Rough figures, taken from calculations and perturbed at random.

Our approximate r2SCAN estimate of the three-dimensional migration energy for Mo_i migration in 3C-SiC (neutral) is about 2.65 eV.
Q: What is the approximate r2SCAN+rVV10 with HSE06 band edges conduction-band edge of the top layer above that of the bottom layer for ZrS2 on Mo0.5W0.5Se2? A: -1.44 eV.
Approximate r2SCAN (2−/3−) thermodynamic transition level above the valence band edge for the Vac_Si–Al_Si complex in Si (remark: at or just beyond a band edge in HSE06): 1.4 eV.
For the interfacial cleavage energy for a Cu3Au (111)/Hf-terminated HfB2 (0001) stack, the approximate r2SCAN+rVV10 value is 4.66 J/m^2.
With exchange and correlation described by approximate r2SCAN with HSE06 band edges, the φBn for the GaP (100)–NbB interface (remark: this method failed its lab check) is 1.22 eV.
